Surrogate-model predictions

R-3m B13C2(0001) on R-3m Bi2Te2Se(0001) | estimated r2SCAN+rVV10 (remark: this method failed a lab check: work of separation) | work of separation (WoS): 1.16 J/m2
trititanium aluminide (10$\bar{1}$0)/calcium bromide (100) interface | estimated r2SCAN+rVV10 (remark: this method failed a lab check: work of separation) | work of separation (WoS): 0.82 J/m2
P21/c MoO2(010) on P63/mmc Dy(0001) | estimated r2SCAN+rVV10 | work of separation (WoS): 3.75 J/m2
MgCu$_2$ (100)/scandium phosphate (110) interface | estimated r2SCAN+rVV10 (remark: this method failed a lab check: work of separation) | work of separation (WoS): 0.77 J/m2
lanthanum (001)/tungsten trioxide (010) interface | estimated r2SCAN+rVV10 (remark: this method failed a lab check: a work of adhesion's change between two substrates) | interfacial cleavage energy: 3.28 J/m2
Cmcm VB(010) on Pm-3m Pd3Sn(100) | estimated r2SCAN+rVV10 | work of separation (WoS): 4.34 J/m2
Fm-3m RbI(110) on I4/mmm Ba2HfS4(110) | estimated r2SCAN+rVV10 | work of separation (WoS): 0.34 J/m2
zirconium (0001)/SrCu$_2$O$_2$ (100) interface | estimated r2SCAN+rVV10 (remark: this method failed a lab check: work of separation) | work of separation (WoS): 2.38 J/m2
Gd$_2$BiO$_2$ (101)/nickel germanide (101) interface | estimated r2SCAN+rVV10 | work of separation (WoS): 1.36 J/m2
Mg$_2$PN$_3$ (100)/magnesium cyanamide (11$\bar{2}$0) interface | estimated r2SCAN+rVV10 | work of separation (WoS): 0.88 J/m2
copper indium sulfide (110)/yttrium scandate (100) interface | estimated r2SCAN+rVV10 | work of separation (WoS): 1.18 J/m2
gold (100)/BaCu$_2$O$_2$ (001) interface | estimated r2SCAN+rVV10 (remark: this method failed a lab check: work of separation) | work of separation (WoS): 1.41 J/m2
P63mc ZnS(0001)A [4H polytype] on P-3m1 MgBr2(0001) | estimated r2SCAN+rVV10 | work of separation (WoS): 0.15 J/m2
palladium monogermanide (101)/silicon ditelluride (10$\bar{1}$0) interface | estimated r2SCAN+rVV10 | work of separation (WoS): 1.18 J/m2
I4/mcm Nb5Ge3(110) on P-6m2 TaN(11-20) | estimated r2SCAN+rVV10 | work of separation (WoS): 4.03 J/m2
titanium diboride (10$\bar{1}$1)/Ta$_4$AlC$_3$ (0001) interface | estimated r2SCAN+rVV10 | work of separation (WoS): 4.63 J/m2